These calculated values have been blurred a little, so none is exact

Q: What does approximate HSE06 give for substitutional As adjacent to substitutional P in Si?
A: The charge-state transition level (+2/+1) referenced to the VBM is 0.44 eV.

Task: estimate the approximate HSE06 result for a F-for-O substitution adjacent to a vacancy on the O sublattice in alpha-Al2O3.
Answer: charge-state transition level (+3/+2) referenced to the VBM 3.09 eV

Q: What does approximate HSE06 give for a La-for-Hf substitution adjacent to a Cu interstitial in m-HfO2?
A: The charge-state transition level (0/-2) referenced to the VBM is 5.49 eV.

Q: What does approximate HSE06 give for a Mg-for-Zn substitution adjacent to a F interstitial in Ga1 In1 O4 Zn1 [P2/m] (an ordered alloy) (remark: Mg_Zn–F_i can rearrange into a lower defect)?
A: The charge-state transition level (0/-1) referenced to the VBM is 1.07 eV.

Q: What does approximate HSE06 give for a Ga-for-Si substitution adjacent to a N-for-O substitution in α-quartz SiO2 [P3221]?
A: The charge-state transition level (-1/-2) referenced to the VBM is 5.25 eV.

Task: estimate the approximate HSE06 result for a Mg-for-Hf substitution adjacent to a W-for-Hf substitution in Hf1 O4 Zr1 [Pc] (an ordered alloy) (remark: the host may rearrange around Mg_Hf–W_Hf(+2)).
Answer: charge-state transition level (+2/+1) referenced to the VBM 1.01 eV

Q: What does approximate HSE06 give for a B-on-N antisite adjacent to a Mg-for-B substitution in h-BN?
A: The charge-state transition level (+1/0) referenced to the VBM is 3.53 eV.